Estimated by a model fitted to DFT

R3m InSe(0001) with a P-3m1 CaMg2Sb2(0001) overlayer / ML-r2SCAN+rVV10 / work of interfacial separation: 0.32 J/m²
P-4m2 Ga2AsP(112) [zincblende (110)] with a P63mc ZnO(11-20) overlayer / ML-r2SCAN+rVV10 / work of interfacial separation: 1 J/m²